A fitted model's guesses for real and hypothetical materials.

Calculations on the tin tungsten oxide Sn2WO7 [P21/c, No. 14] with ML-r²SCAN+rVV10 yield a predicted energy gap of 2.33 eV.
Calculations on the PdIn–silicon(111) interface, with Bi segregation with ML-DFT-r2SCAN yield a specific interface energy γi of 0.72 J m⁻².
Calculations on the rhombohedral germanium telluride (11-20)/rhombohedral chromium(III) chloride (0001) heterojunction with ML-r²SCAN+rVV10 with HSE06 band edges yield a valence band offset ΔEv (positive if lower in CrCl3) of 3.27 eV.
Calculations on the Nb-Rh-Ir compound Nb5Rh4Ir [P4/mmm, No. 123] with ML-PBEsol + spin-orbit coupling yield a room-temperature resistivity of 15.1 micro-ohm cm.
With ML-DFT-r2SCAN, we obtain for the (01-15) facet of Gd-Fe-Ni-Cu compound GdFeNiCu [R3m, No. 160] a specific surface energy of 1.51 J m⁻².
With ML-RPBE, we obtain for the (111) surface of HfPt12In3 [P4/mmm] an energy of carbon adsorption with the revised Perdew–Burke–Ernzerhof (RPBE) functional of 2.07 eV.
With ML-r²SCAN+rVV10, we obtain for HgGa2SiP4 [I-42m, No. 121] a predicted energy gap of 1.62 eV.
With ML-r²SCAN+rVV10 with HSE06 band edges, we obtain for an aluminum-on-tin substitution in Ag2SnTeS2 [Imm2, No. 44] (remark: further charges may be stable) an acceptor ionization energy (0/-) of 0.05 eV.
With ML-DFT-r2SCAN, we obtain for Mn8Ga7Sb8I(10-10) surface [P-3m1, No. 164] a H adsorption energy (r2SCAN) of -0.23 eV.
With ML-DFT-r2SCAN, we obtain for melt-quenched amorphous Si-N-O (40 at.% N and 7 at.% O, balance Si, density 2.552 g/cm³) (remark: a learned potential made the glass) a static dielectric constant ε0 of 9.9.
Calculations on amorphous Pd44W22Se22Ga12 oxide with ML-DFT-r2SCAN (remark: a learned potential made the glass) yield a static dielectric constant ε0 of 12.1.
With ML-DFT-r2SCAN, we obtain for RhZn2In [I-4m2] a formation enthalpy of -0.29 eV per atom.
Calculations on the (010) facet of W-Mo compound W7Mo5 [Cmmm, No. 65] with ML-DFT-r2SCAN yield a specific surface energy of 3.32 J m⁻².
Calculations on a film of bcc chromium(110) on silicon carbide (111)A [F-43m], fit 2 with ML-r²SCAN+rVV10 with HSE06 band edges (remark: this method failed a lab check) yield an n-type barrier height of 0.70 eV.
Calculations on Sc4AsS3 [Cmmm, No. 65] with ML-DFT-HSE06 yield a predicted energy gap of 0.00 eV.
Calculations on Ba6Sr2SeS3O4 [P2/m, No. 10] with ML-r²SCAN+rVV10 yield a compression modulus of 54 GPa.